{"formula": "SrAlO4B", "sg": "Cccm, #66", "xc": "ML-r²SCAN", "vibrational free energy (298 K) [meV/atom]": 67}
{"formula": "rubidium thallium iodide (Rb2TlI5)", "sg": "Pmm2, #25", "xc": "ML-r²SCAN + SOC", "valence spin splitting coefficient α [eV Å]": 0.1901}
{"formula": "PdIr2", "sg": "P-62m", "xc": "ML-r²SCAN", "largest spin moment within a sphere [μB]": 0.25}
{"formula": "Nb2Y8As3CS2O3", "sg": "R-3m, #166", "xc": "ML-r²SCAN", "reflectance (dip in reflectance) [%]": 28.8}
{"formula": "tungsten telluride (WTe)", "sg": "P6/mmm, #191", "xc": "ML-r²SCAN", "Young's modulus [GPa]": 41.5}
{"formula": "Ir6Fe3In9Zn2La4", "sg": "I-4m2, #119", "xc": "ML-r²SCAN", "reflectance (550 nm) [%]": 51.9}
{"formula": "TiCr2Fe6Pt3", "sg": "Immm", "xc": "ML-r²SCAN", "rms Fermi velocity [×10⁵ m/s]": 3.07}
{"formula": "potassium strontium cadmium fluoride (K2SrCdF6)", "sg": "P21/c, #14", "case": "at 300 kelvin", "xc": "ML-r²SCAN", "lattice thermal conductivity [W/(m K)]": 1.11}